Calculated results with some random noise added

Formula, Space group, Case, Method, Remark, Charge-state transition level (2-/4-) referenced to the VBM [eV]
monoclinic HfO2, P21/c, C on O's site next to Sn on Hf's site, approximate DFT-HSE06, some electrons of C_O–Sn_Hf(-4) may be the host's own, 4.88